Approximate values from a learned model for materials that may not exist (not simulated directly).

We ran ML-r²SCAN+rVV10 with HSE06 band edges on KMgF3 (100) on a cubic SrZrO3 (100) substrate, coincidence cell 3 and found that its valence band step from SrZrO3 to KMgF3 is -3.57 eV.